# A fitted model's guesses for real and hypothetical materials

crystal, space group, functional, permittivity at 633 nm (ε1)
HfTa2Mo8, C2/m, ML-DFT-r2SCAN, -2